formula, space group, method, bulk modulus [GPa]
monoclinic Ni₄GeSe₂S, #10, ML-DFT-r2SCAN, 105
cubic Sc₃Ir₄Zn, #229, ML-DFT-r2SCAN, 190
BaPb3S4, Cmmm, ML-r²SCAN+rVV10, 57
tetragonal Mg₈AlZnCu₆Pd₂, #123, ML-DFT-r2SCAN, 84
trigonal Zn₄Cu₄Sn₃Ge, #164, ML-DFT-r2SCAN, 88
CaHfGeO5, I4/mmm, ML-r²SCAN+rVV10, 142
monoclinic CaNb₃C₁₄Se₂, #12, ML-r²SCAN+rVV10, 111
rhombohedral LaSc₁₇B₃₆, #166, ML-DFT-r2SCAN, 192